Estimates for ideal, clean interfaces

When Tb(0001) on top of Sm(0001) is calculated with ML-estimated r2SCAN+rVV10, the W_sep is 2.56 J m⁻².